Estimates from a network trained on simulations.

crystalline Mo3Ru on amorphous HfO2
functional: ML-DFT-r2SCAN
remark: a learned potential made the glass; this method failed a lab check
effective work function: 4.09 eV

InGaAs2 with an a-Ta0.9Hf0.1O2.45 overlayer
functional: ML-r²SCAN with hybrid band edges
remark: a learned potential made the glass; this method failed a lab check
electron barrier: 2.07 eV

Sr3Ge2O7 (I4/mmm), neutral O vacancy, O-rich
functional: ML-DFT-r2SCAN
formation energy: 4.57 eV

Nb5Si3 on SiGe(110)
functional: ML-r²SCAN with HSE06 band edges
remark: this method failed a lab check
electron barrier: 0.58 eV

CaAg on ZnS(001)
functional: ML-r²SCAN with HSE06 band edges
remark: this method failed a lab check
electron barrier: 0.63 eV

a-Te-Sb-Se (36 at.% Sb and 10 at.% Se, balance Te)
functional: ML-r²SCAN+rVV10
remark: a learned potential made the glass
Young's modulus: 20.4 GPa

C16H18OS (P-1, no. 2)
functional: ML-r²SCAN+rVV10
formation energy: -0.08 eV/atom

NiRh2Sr2 (C2/c, no. 15)
functional: ML-DFT-r2SCAN
plasma frequency: 2.68 eV

amorphous N49Ti34La10Si7 oxide
functional: ML-DFT-r2SCAN
remark: a learned potential made the glass
static dielectric constant: 15.1

Ra2CO4 (Pnma, no. 62)
functional: ML-DD-r²SCANH with spin-orbit coupling
estimated band gap: 7.49 eV

Ca0.5Pb0.5TiO3/KTaO3 on BaHf0.75Ge0.25O3(001)
functional: an ML model of a dielectric-dependent hybrid+SOC
remark: this method failed a lab check
electron barrier from the first layer into the second: 0.19 eV

Ba2CsBr5(101) (I4/mcm, no. 140), from the bulk band edges
functional: ML-r²SCAN+rVV10
ionization energy: 6.79 eV